ML-r²SCAN+rVV10 with HSE06 band edges predicts that Y5Ge3 (10-10)/AlInP2 (100) [zincblende (110)] (remark: this method failed a lab check) has an n-type Schottky barrier of 0.97 eV.
ML-r²SCAN+rVV10 with HSE06 band edges gives Fm-3m Cu(110) on Fddd Ag2SeO4(001) (remark: this method failed a lab check) an n-type Schottky barrier of 0.50 eV.
ML-r²SCAN+rVV10 with HSE06 band edges gives Ti5Si4 (001)/KPrS2 (10-14) (remark: this method failed a lab check; 4f levels left out) an n-type Schottky barrier of 0.56 eV.
ML-r²SCAN+rVV10 with HSE06 band edges predicts that tetragonal MoO2 (100)/cubic GaN (100) (remark: this method failed a lab check) has an n-type Schottky barrier of 1.05 eV.
ML-r²SCAN+rVV10 with HSE06 band edges gives Ag (100)/Sr3P4 (110) (remark: this method failed a lab check) an n-type Schottky barrier of 0.50 eV.
ML-r²SCAN+rVV10 with HSE06 band edges gives RuO2 (110)/Sb2S3 (100) (remark: this method failed a lab check) an n-type Schottky barrier of 1.02 eV.
ML-r²SCAN+rVV10 with HSE06 band edges predicts that Sb2Te (0001)/trigonal GeO2 (10-11) (remark: this method failed a lab check) has an n-type Schottky barrier of 1.29 eV.
ML-r²SCAN+rVV10 with HSE06 band edges predicts that hexagonal C (0001)/Y3Al5O12 (110) (remark: this method failed a lab check) has an n-type Schottky barrier of 4.08 eV.
ML-r²SCAN+rVV10 with HSE06 band edges predicts that Hf2Si (211)/SrZn2P2 (10-11) (remark: this method failed a lab check) has an n-type Schottky barrier of 0.48 eV.
ML-r²SCAN+rVV10 with HSE06 band edges predicts that Pnnm CuSe2(101) on Fm-3m PbTe(110), fit 2 (remark: this method failed a lab check) has an n-type Schottky barrier of 0.27 eV.
ML-r²SCAN+rVV10 with HSE06 band edges predicts that Au (110)/CaO (100), coincidence cell 2 (remark: this method failed a lab check) has an n-type Schottky barrier of 3.10 eV.
ML-r²SCAN+rVV10 with HSE06 band edges predicts that RuO2 (100)/cubic C (111) (remark: this method failed a lab check) has an n-type Schottky barrier of 4.29 eV.
ML-r²SCAN+rVV10 with HSE06 band edges gives Ta4AlC3 (0001)/AlInN2 (010) [wurtzite (10-10)] (remark: this method failed a lab check) an n-type Schottky barrier of 0.43 eV.
ML-r²SCAN+rVV10 with HSE06 band edges predicts that YPt2 (100)/InGa3N4 (010) [wurtzite (11-20)] (remark: this method failed a lab check) has an n-type Schottky barrier of 0.60 eV.
ML-r²SCAN+rVV10 with HSE06 band edges gives P-3m1 ZrTe2(0001) on C2/c V2Se9(110) (remark: this method failed a lab check) an n-type Schottky barrier of 0.85 eV.
ML-r²SCAN+rVV10 with HSE06 band edges gives SrSn (111)/Cu2ZnGeS4 (001) (remark: this method failed a lab check) an n-type Schottky barrier of 0.52 eV.